Calculated results with some random noise added

crystal	space group	case	method	binding energy (positive if they attract) (In_Hf(0) + Ti_Hf(0) → In_Hf–Ti_Hf(0)) [eV]
monoclinic HfO2	P21/c	In on Hf's site next to Ti on Hf's site	approximate HSE06	-0.21